# Properties predicted by machine learning

formula, symmetry, system, method, result
orthorhombic Ti13Ni9Mo3Ru2W, Pmmn, -, ML-r2SCAN meta-GGA, ε2^inter(0.5 eV) 85
triclinic MgVF6, P-1, -, ML-r2SCAN meta-GGA, modulus of elasticity 62 GPa
LiBe2AlS4, Pc, -, ML-r2SCAN meta-GGA, reflectivity below the band gap 0.13
K2PbUS4, P2/m, -, ML-r2SCAN+rVV10 shifted to the HSE06 gap, double refraction for 589 nm light 0.3
C10H8N2O4S, P-1, -, ML-r2SCAN+rVV10 shifted to the HSE06 gap, ideal PCE at 0.5 μm absorber thickness (direct transitions only) 4 %
monoclinic C12H10Zn, P2_1/c, -, ML-r2SCAN+rVV10, estimated direct band gap with SOC 3.7 eV
rhombohedral Sr2AgO2F, R-3m, -, ML-r2SCAN meta-GGA, estimated min. direct gap 3.2 eV
tetragonal FrLiMnSe2, I-4m2, at a temperature of 300 K, ML-r2SCAN meta-GGA, phonon frequency at which cumulative κ_lat reaches 50% of the total 35 1/cm
CuAu(101) on TaSi2(0001) (C40 structure), -, -, ML-r2SCAN+rVV10, separation between the metal and substrate slabs 2.1 Å
Na2ZnTeS, P3m1, at 300 K, ML-r2SCAN+rVV10, lattice component of thermal conductivity (κl) 1.5 W/mK
trigonal KCsPuF6, P-31c, -, ML-r2SCAN shifted to the HSE06 gap, Abbe number 77
cubic PbF2(110)/cubic TiNiSn(110) heterojunction, -, -, ML-r2SCAN+rVV10 with HSE06 band edges, conduction band offset of PbF2 with respect to TiNiSn 1.4 eV